- Si<sub>11</sub>H<sub>10</sub>I<sub>2</sub>O<sub>4</sub> (space group P1): ML-r²SCAN+rVV10 energy separation between the two highest valence bands 0.268 eV
- NaSbAs2S6 (space group No. 4): ML-r2SCAN meta-GGA Θ<sub>D</sub> 198 K